# Values estimated by a neural network for materials that may not exist (not calculations)

Calculations on amorphous Nb44Ca34Hf22 oxide with ML-DFT-r2SCAN (remark: a learned potential made the glass) yield a total dielectric constant (electronic + ionic) of 18.1.
With ML-DFT-r2SCAN, we obtain for silicon barium oxynitride glass (Ba/(Si+Ba) = 0.28, N/(N+O) = 0.2) (remark: a learned potential made the glass) a total dielectric constant (electronic + ionic) of 8.6.
Calculations on amorphous Hf78Bi11Ag11 oxide with ML-DFT-r2SCAN (remark: a learned potential made the glass) yield a total dielectric constant (electronic + ionic) of 20.6.
Calculations on lanthanum silicon hafnium oxynitride glass (Si/(La+Si+Hf) = 0.33, Hf/(La+Si+Hf) = 0.11, N/(N+O) = 0.5) with ML-DFT-r2SCAN (remark: a learned potential made the glass) yield a total dielectric constant (electronic + ionic) of 21.7.
Calculations on Te0.59Ge0.29Se0.12 glass with ML-DFT-r2SCAN (remark: a learned potential made the glass) yield a total dielectric constant (electronic + ionic) of 22.9.
Calculations on amorphous Ti64Ge26Al10 oxide with ML-DFT-r2SCAN (remark: a learned potential made the glass) yield a total dielectric constant (electronic + ionic) of 17.9.
Calculations on S0.55Ge0.27Se0.18 glass with ML-DFT-r2SCAN (remark: a learned potential made the glass) yield a total dielectric constant (electronic + ionic) of 5.92.
With ML-DFT-r2SCAN, we obtain for Se0.49Si0.24As0.14Te0.13 glass (remark: a learned potential made the glass) a total dielectric constant (electronic + ionic) of 7.9.
Calculations on hafnium tellurium oxynitride glass (Te/(Hf+Te) = 0.18, N/(N+O) = 0.41) with ML-DFT-r2SCAN (remark: a learned potential made the glass) yield a total dielectric constant (electronic + ionic) of 23.7.
Calculations on silicon lanthanum oxynitride glass (La/(Si+La) = 0.06, N/(N+O) = 0.71) with ML-DFT-r2SCAN (remark: a learned potential made the glass) yield a total dielectric constant (electronic + ionic) of 8.7.
Calculations on Al0.31Hf0.29Y0.21Nb0.19O1.84 glass with ML-DFT-r2SCAN (remark: a learned potential made the glass) yield a total dielectric constant (electronic + ionic) of 17.1.
Calculations on Si0.4H0.36W0.24 glass (ρ = 2.004 g/cm³) with ML-DFT-r2SCAN (remark: a learned potential made the glass) yield a total dielectric constant (electronic + ionic) of 13.0.
With ML-DFT-r2SCAN, we obtain for La0.4Al0.39Zr0.21O1.6 glass (remark: a learned potential made the glass) a total dielectric constant (electronic + ionic) of 18.7.
With ML-DFT-r2SCAN, we obtain for hafnium silicon titanium oxynitride glass (Si/(Hf+Si+Ti) = 0.15, Ti/(Hf+Si+Ti) = 0.07, N/(N+O) = 0.5) (remark: a learned potential made the glass) a total dielectric constant (electronic + ionic) of 22.4.
Calculations on amorphous In64Zn21W8Sb7 oxide with ML-DFT-r2SCAN (remark: a learned potential made the glass) yield a total dielectric constant (electronic + ionic) of 16.6.
With ML-DFT-r2SCAN, we obtain for amorphous Se87In13 oxide (remark: a learned potential made the glass) a total dielectric constant (electronic + ionic) of 9.7.
With ML-DFT-r2SCAN, we obtain for Pb0.49Ti0.3La0.11W0.1O1.55 glass (remark: a learned potential made the glass) a total dielectric constant (electronic + ionic) of 22.8.
With ML-DFT-r2SCAN, we obtain for amorphous Hf73Ba27 oxide (remark: a learned potential made the glass) a total dielectric constant (electronic + ionic) of 16.6.
With ML-DFT-r2SCAN, we obtain for Ge0.52Ga0.38Ti0.1 glass (remark: a learned potential made the glass) a total dielectric constant (electronic + ionic) of 21.4.
With ML-DFT-r2SCAN, we obtain for amorphous Se74Zr15In11 oxide (remark: a learned potential made the glass) a total dielectric constant (electronic + ionic) of 10.5.
With ML-DFT-r2SCAN, we obtain for Nb0.43Zr0.41Ba0.16O2.05 glass (remark: a learned potential made the glass) a total dielectric constant (electronic + ionic) of 20.6.
Calculations on Hf0.62Lu0.24La0.14O1.81 glass with ML-DFT-r2SCAN (remark: a learned potential made the glass) yield a total dielectric constant (electronic + ionic) of 18.8.
With ML-DFT-r2SCAN, we obtain for B0.4Sr0.3Si0.3O1.5 glass (remark: a learned potential made the glass) a total dielectric constant (electronic + ionic) of 7.01.
With ML-DFT-r2SCAN, we obtain for Zn0.7Al0.3O1.15 glass (remark: a learned potential made the glass) a total dielectric constant (electronic + ionic) of 10.8.
With ML-DFT-r2SCAN, we obtain for Se0.67Si0.17As0.08Sb0.08 glass (remark: a learned potential made the glass) a total dielectric constant (electronic + ionic) of 9.0.
With ML-DFT-r2SCAN, we obtain for silicon hafnium zirconium oxynitride glass (Hf/(Si+Hf+Zr) = 0.25, Zr/(Si+Hf+Zr) = 0.16, N/(N+O) = 0.55) (remark: a learned potential made the glass) a total dielectric constant (electronic + ionic) of 13.4.
With ML-DFT-r2SCAN, we obtain for Sb0.46In0.38Mg0.16 glass (remark: a learned potential made the glass) a total dielectric constant (electronic + ionic) of 26.1.
With ML-DFT-r2SCAN, we obtain for silicon-boron-hydrogen glass (11 at.% Si, 74 at.% B and 15 at.% H, ρ = 2.141 g/cm³) (remark: a learned potential made the glass) a total dielectric constant (electronic + ionic) of 15.0.
With ML-DFT-r2SCAN, we obtain for Se0.85Al0.15 glass (remark: a learned potential made the glass) a total dielectric constant (electronic + ionic) of 8.8.
Calculations on Ta0.59Nb0.28La0.13O2.37 glass with ML-DFT-r2SCAN (remark: a learned potential made the glass) yield a total dielectric constant (electronic + ionic) of 20.3.
Calculations on amorphous Si70Ba19Al11 oxide with ML-DFT-r2SCAN (remark: a learned potential made the glass) yield a total dielectric constant (electronic + ionic) of 6.58.
Calculations on amorphous Hf63Sr37 oxide with ML-DFT-r2SCAN (remark: a learned potential made the glass) yield a total dielectric constant (electronic + ionic) of 15.9.